Values estimated by a neural network for real and hypothetical materials (not first-principles results).

compound	symmetry	method	remark	result
tetragonal MgSc2Ta2Al2Zn	P42/nnm, No. 134	ML-DFT-r2SCAN	-	formation energy -0.2 eV/atom
Ca0.5Pb0.5Hf0.5Ti0.5O3/AgNbO3 on KTaO3(001)	-	an ML model of a dielectric-dependent hybrid+SOC	this method failed a lab check	hole barrier from the first layer into the second 0.4 eV